Estimated by a model fitted to DFT

Crystal	Symmetry	Case	Functional	Remark	Result
rutile SnO2	P42/mnm	La on Sn's site next to interstitial Ni	ML-predicted HSE06	-	binding energy (positive if they attract) (Fermi level at mid-gap) 1.27 eV
alpha-Al2O3	R-3c, rhombohedral	Ge(Al)-Sn(Al) pair	ML-HSE06	shallow levels aren't counted	transition level above valence band (-2/-4) 7.93 eV
o-HfO2	Pca21, orthorhombic	Lu(Hf)-Si(Hf) pair	surrogate HSE06	-	binding energy (positive if they attract) (Lu_Hf(-1) + Si_Hf(+1) → Lu_Hf–Si_Hf(0)) 0.39 eV
tetragonal ZrO2	-	Mn(i) diffusion, q=+2	estimated HSE06	-	migration barrier 2.15 eV
rutile TiO2	P42/mnm, tetragonal	Na(Ti)-Se(O) pair	ML-predicted HSE06	-	binding energy (positive if they attract) (Na_Ti(-3) + Se_O(+4) → Na_Ti–Se_O(+1)) 1.21 eV
4H-SiC	-	Ag(Si)-Mg(Si) pair	ML-HSE06	-	binding energy (positive if they attract) (Ag_Si(-1) + Mg_Si(-1) → Ag_Si–Mg_Si(-2)) 0.11 eV
AlN	-	Ca(Al)-N(i) pair	surrogate HSE06	-	binding energy (positive if they attract) (between neutral defects) 2.25 eV
β-Ga2O3	C2/m	Sr on Ga's site next to interstitial O	estimated HSE06	-	binding energy (positive if they attract) (between neutral defects) 1.59 eV
Si	-	gallium substitutional paired with a vanadium interstitial defect	ML-predicted HSE06	shallow levels aren't counted	transition level above valence band (+1/0) 0.88 eV
Si2N2O	Cmc21, orthorhombic	In(Si)-F(i) pair	estimated HSE06	-	binding energy (positive if they attract) (Fermi level at the valence band's top) 0.64 eV
GaN	-	C(N)-Na(Ga) pair	ML-predicted HSE06	-	binding energy (positive if they attract) (between neutral defects) 1.19 eV
rock-salt TaC	-	vacancy-mediated nickel diffusion on the carbon sublattice	ML-r2SCAN	-	migration barrier 3.99 eV
alpha-quartz GeO2	-	Ge(O)-In(Ge) pair	ML-HSE06	-	binding energy (positive if they attract) (between neutral defects) 3.18 eV
AlAs	-	F(As)-Zn(Al) pair	ML-HSE06	-	binding energy (positive if they attract) (Fermi level at the valence band's top) 1.24 eV
zircon-type HfSiO4	-	C(O)-Va(O) pair	ML-HSE06	shallow levels aren't counted	transition level above valence band (+1/0) 3.07 eV
sphalerite ZnSe	-	B on Zn's site next to a vacancy of Zn	ML-predicted HSE06	shallow levels aren't counted	transition level above valence band (+1/0) 0.34 eV
zinc-blende Si0.5Ge0.5	-	P(Si)-C(i) pair, compositionally ordered alloy	surrogate HSE06	-	binding energy (positive if they attract) (Fermi level at the valence band's top) 0.24 eV
low quartz (SiO2)	-	P(O)-Zn(Si) pair	surrogate HSE06	shallow levels aren't counted	transition level above valence band (+2/+1) 1.72 eV
GaAs	-	Li(Ga)-Sn(Ga) pair	ML-HSE06	-	binding energy (positive if they attract) (Li_Ga(-2) + Sn_Ga(+1) → Li_Ga–Sn_Ga(-1)) 0.6 eV
InGaZnO4	P2/m, monoclinic	Al(Zn)-Zn(Ga) pair, compositionally ordered alloy	ML-predicted HSE06	-	binding energy (positive if they attract) (Fermi level at the valence band's top) 0.05 eV